Within ML-r²SCAN, Zn₃Al₂N₄ (I4/mmm) is found to have an enthalpy of formation of -0.52 eV/atom.
Within ML-r2SCAN+rVV10, RuSn₂In₆ (P1̄) is found to have an enthalpy of formation of -0.02 eV/atom.
Within ML-r2SCAN+U, CaMn₂AlO₆ (P1) is found to have an enthalpy of formation of -2.58 eV/atom.
Within ML-r²SCAN, Fe₆AlMn (P6̄m2) is found to have an enthalpy of formation of 0.00 eV/atom.